These calculated values have been blurred a little, so none is exact

Task: estimate the approximate HSE06 result for a single O vacancy adjacent to an empty La lattice site in hexagonal La2O3.
Answer: charge-conserving binding energy for v_La(-3) + v_O(+2) → v_La–v_O(-1) 1.56 eV

Task: estimate the approximate HSE06 result for the Se_P-Sn_In complex in zinc-blende InP.
Answer: binding energy associated with Se_P(+1) + Sn_In(+1) + 2 e⁻ → Se_P–Sn_In(0) -0.02 eV

Q: What does approximate HSE06 give for Lu on Hf's site next to Mg on Hf's site in monoclinic HfO2 (P21/c)?
A: The binding energy evaluated at the conduction band's bottom is -0.53 eV.

Q: What does approximate HSE06 give for a N interstitial beside an Y_Al substitution in wurtzite AlN?
A: The Fermi-level-dependent binding energy at the valence band's top is 0.05 eV.

Task: estimate the approximate HSE06 result for a complex of the Si-on-C substitution and F on the C sublattice at nearest-neighbour separation in 4H-SiC.
Answer: E_B (neutral) 1.53 eV

Q: What does approximate HSE06 give for Al at a site normally held by Si paired with N occupying one O site at nearest-neighbour distance in sinoite (Si2N2O)?
A: The binding energy for Al_Si(0) + N_O(0) → Al_Si–N_O(0) is 0.45 eV.

Task: estimate the approximate HSE06 result for the N_S-Se_S complex in bulk 2H-MoS2.
Answer: binding energy at E_F = the valence band's top -0.14 eV

Task: estimate the approximate HSE06 result for a nearest-neighbor pair of Ge substituting for Ga and Cd substituting for Ga in wurtzite GaN.
Answer: fixed-charge binding energy (q = 0) 0.36 eV

Q: What does approximate HSE06 give for a V_B vacancy beside C in place of one B atom in h-BN (remark: v_B can rearrange into a lower defect)?
A: The binding energy (positive if they attract) (Fermi level at the valence band's top) is -0.05 eV.

Task: estimate the approximate HSE06 result for the Mg_Si-H_i pair in alpha-quartz SiO2 (P3221) (remark: the host may rearrange around Mg_Si–H_i(+2); the host may rearrange around Mg_Si(+1); a lower state of Mg_Si(+1) may be missing).
Answer: stabilization energy of the pair in Mg_Si(+1) + H_i(+1) → Mg_Si–H_i(+2) 1.11 eV

Q: What does approximate HSE06 give for the Hf_Si-V_N complex in beta-Si3N4 (P63/m)?
A: The binding energy (positive if they attract) (Hf_Si(0) + v_N(0) → Hf_Si–v_N(0)) is 2.19 eV.

Task: estimate the approximate HSE06 result for C replacing an O atom next to substitutional Ca on the Zr sublattice in m-ZrO2.
Answer: binding energy of the complex formed via C_O(0) + Ca_Zr(-2) → C_O–Ca_Zr(-2) 0.3 eV

Q: What does approximate HSE06 give for Mg on In's site next to Mg on In's site in bixbyite In2O3?
A: The binding energy when E_F lies at mid-gap is 0.34 eV.

Q: What does approximate HSE06 give for As on the Te site paired with a V_Te vacancy in zinc-blende CdTe?
A: The binding energy (positive if they attract) (between neutral defects) is 1.08 eV.

Task: estimate the approximate HSE06 result for the V_O defect directly beside F occupying one O site in rutile GeO2.
Answer: binding energy with pair and constituents neutral 0.84 eV

Task: estimate the approximate HSE06 result for a complex of arsenic at a silicon site and a fluorine atom at an interstitial site in diamond cubic Si (Fd-3m).
Answer: binding energy in the neutral charge state 1.17 eV